Properties predicted by machine learning for materials that may not exist (not first-principles results)

1. α-Ga2O3 (11-20) contacted by Ta5Si3: ML-r2SCAN specific interfacial energy -0.23 J/m^2
2. WSi2 on AlP(001): ML-r2SCAN specific interfacial energy 2.05 J/m^2